Approximate values from a learned model for possibly hypothetical materials.

With ML-HSE06, we obtain for Ga(SO4)(OH) (C2/c) an estimated energy band gap of 6.43 eV.

With ML-DD-RSH-CAM with spin-orbit coupling, we obtain for CsAl2Si4As2P3 (Pm) an estimated energy band gap of 1.85 eV.